Estimated by a model fitted to DFT

compound & functional & remark & work of separation [J/m²] \\
\hline
MoSi$_{2}$(001) grown on Ti$_{2}$N(110) & surrogate r2SCAN+rVV10 & - & 4.33 \\
MnPt(110) grown on AgInS$_{2}$(110) & surrogate r2SCAN+rVV10 & this method failed a lab check: work of separation & 1.66 \\
Sn(100) grown on Cr$_{2}$AlC(10-10) & surrogate r2SCAN+rVV10 & - & 1.28 \\
Ti$_{3}$InN(100) grown on Tl(0001) & surrogate r2SCAN+rVV10 & - & 1.55 \\
Zr(0001)–K2NiF4-type Sr$_{2}$TiO$_{4}$(001) interface & surrogate r2SCAN+rVV10 & this method failed a lab check: a work of adhesion's change between two substrates & 1.86 \\
LaSn$_{3}$(110) grown on Co$_{2}$AlSi$_{2}$(11-20) & surrogate r2SCAN+rVV10 & - & 1.95 \\
ZrS(001) grown on rhombohedral Ga$_{2}$O$_{3}$(01-12) & surrogate r2SCAN+rVV10 & this method failed a lab check: work of separation & 1.5 \\
LaN(100) grown on HfO$_{2}$(010) (Pbca) & surrogate r2SCAN+rVV10 & - & 1.96 \\